At room temperature, Sc0.6Mn1.9Fe0.4O4 (Fd-3m) has an ML-estimated cell parameter a of 8.6 Å.